All results below come from a machine-learned surrogate that estimates what the named method would give; none is a calculation or measurement. Some random noise has been added.

At the estimated r2SCAN level, the dopant segregation energy for a single Pd interstitial at the Si(111) face beneath a layer of Ir2Si (remark: an idealized interface) is -1.82 eV.
For SiGe, ordered as zinc blende (the real alloy is random) with substitutional Cd on the Ge site sitting right next to In on the Si sublattice, we find the estimated HSE06 binding energy (cost of moving the two defects far apart, all species neutral) to be 0.51 eV.
Turning to an extra Cl atom between lattice sites directly beside substitutional Mn on the Si site in silicon, the estimated HSE06 neutral-state binding energy amounts to 0.46 eV.
Method: estimated HSE06; property: neutral-interstitial binding energy; structure: a dopant-vacancy complex of composition P3V in germanium with the S interstitial attached; value: about 2.3 eV.
The estimated HSE06 number for the interstitial binding energy (relative to the existing neutral cluster and a distant neutral interstitial, positive if bound) of an extra Cr atom between lattice sites trapped by a single As2V defect in silicon is about 2.2 eV.
Applied to the first-neighbour pair formed by one B atom in place of a host Si atom and Cl on the Si sublattice in silicon, estimated HSE06 gives the defect binding energy (pair and separate parts all uncharged, positive means bound) as 1.4 eV.
